Calculated results with some random noise added

approximate HSE06 run on 4H-SiC, vacancy of Si next to a vacancy of Si (remark: v_Si–v_Si(-1) can rearrange into a lower defect; v_Si–v_Si(-2) can rearrange into a lower defect; the host may rearrange around v_Si–v_Si(-1)) finished: transition level above valence band (-1/-2) = 2.45 eV
approximate HSE06 run on alpha-quartz SiO2, nearest-neighbor pair of an O vacancy and a Ge atom occupying a Si site (remark: the host may rearrange around Ge_Si–v_O(-2)) finished: position of the -1/-2 level above the VBM = 6.61 eV